Estimates, from a fitted model

# ML-estimated thermal conductivity [W m⁻¹ K⁻¹]; ML-estimated bulk modulus [GPa]
Cs$_2$WS$_{3.97}$Se$_{0.03}$: 0.8 13.7
LiCu$_2$Sn: 80 83
Cs6Al6In2Ge3P14: 1.7 33.8
Ca$_{3.81}$La$_{0.19}$Bi$_3$: 0.76 41.6
Rb$_3$Bi$_2$I$_6$Cl$_3$: 0.24 13.6
NaY$_2$SbO$_6$: 3.0 124
K$_4$GeTeO$_6$: 1.0 33.2
TlI$_{0.8}$Br$_{0.2}$: 0.36 18.7
CdVAs: 3.1 85
YbH$_2$BrO$_2$: 2.8 55
RbLaFe2Te4: 1.2 26.1
Na$_5$Lu$_3$W$_6$I$_2$O$_{30}$: 1.7 86
SrH$_4$SO$_6$: 1.0 40.8
Nb$_2$CdH$_{20}$S$_2$O$_{14}$: 1.1 28.6
Eu$_2$Cs$_8$Ag$_3$Br$_6$Cl$_9$: 0.44 18.4
Ga$_2$SnHgSe$_6$: 0.77 34.1